ML estimates for materials that may not exist (not simulated directly).

- Na$_{3}$B$_{3}$O$_{4}$(OH)$_{4}$ (Cc): ML-r2SCAN static dielectric constant 6.09
- GaB$_{4}$H$_{18}$C$_{8}$N$_{4}$Cl$_{5}$ (P$\bar{1}$): ML-r²SCAN and r²SCAN+rVV10 static dielectric constant 3.87
- AgZn$_{2}$GaS$_{4}$ (I$\bar{4}$2m): ML-r2SCAN static dielectric constant 8.8
- CsAlMo$_{2}$O$_{8}$ (P$\bar{3}$): ML-r²SCAN+U and HSE06 static dielectric constant 6.18
- Na$_{2}$MgHfO$_{4}$ (Pc): ML-HSE06 static dielectric constant 8.6
- Na$_{3}$BiO$_{3}$ (I$\bar{4}$3m): ML-r2SCAN static dielectric constant 6.7
- Ba$_{4}$La$_{2}$SN$_{4}$ (Cmce): ML-r2SCAN static dielectric constant 47.1
- MgBe2As2 (P-3m1): ML-r2SCAN static dielectric constant 17.9
- BeW$_{6}$O$_{12}$ (P3): ML-r2SCAN static dielectric constant 12.2
- Y5Ru2O12 (P321): ML-r²SCAN and PBEsol+U static dielectric constant 18.6
- Cs$_{3}$FeF$_{5}$ (I4/mcm): ML-r²SCAN+U+rVV10 and HSE06 static dielectric constant 8.5
- CeBrCl3 (C2/m): ML-r²SCAN and r²SCAN+rVV10 static dielectric constant 11.6
- Ca$_{4}$Zr$_{3}$TiO$_{12}$ (Pm): ML-r²SCANh static dielectric constant 41.4
- GdB$_{2}$O$_{4}$F (P$\bar{3}$): ML-r2SCAN static dielectric constant 9.9
- KCuCO$_{3}$ (Cmce): ML-r2SCAN static dielectric constant 5.78
- Rb$_{2}$CuVO$_{4}$ (Pnma): ML-r2SCAN static dielectric constant 7.5
- RaCrO4 (P21/c): ML-r2SCAN static dielectric constant 9.5
- Ge$_{5}$Te$_{4}$Se (I4/mmm): ML-r²SCAN+rVV10 and HSE06 static dielectric constant 187
- Li$_{6}$Sc$_{3}$Ga$_{3}$Pd$_{2}$O$_{16}$ (C2/c): ML-r2SCAN static dielectric constant 16.4
- Ag$_{2}$CdGeSe$_{2}$S$_{2}$ (Fmm2): ML-r²SCAN and r²SCAN+rVV10 static dielectric constant 10.6
- Cd$_{6}$Co$_{4}$BrCl$_{3}$O$_{10}$ (Pc): ML-r²SCAN+U and HSE06 static dielectric constant 12.4
- ZnCo$_{2}$(AsO$_{4}$)$_{2}$ (P$\bar{1}$): ML-r²SCAN+U and HSE06 static dielectric constant 8.5
- Ag$_{5}$VO$_{4}$F$_{2}$ (Amm2): ML-r2SCAN static dielectric constant 12.1
- Sr2Ag2OSF2 (P4mm): ML-r2SCAN static dielectric constant 16.3